ML estimates for possibly hypothetical materials (not simulated directly).

Sr₂IrO₃ (space group Immm) by ML-r²SCAN -> visible light transmittance of a 10 nm film 82 %
TiHfCa₄Ge₂ (space group Amm2) by ML-r²SCAN -> visible light transmittance of a 10 nm film 31 %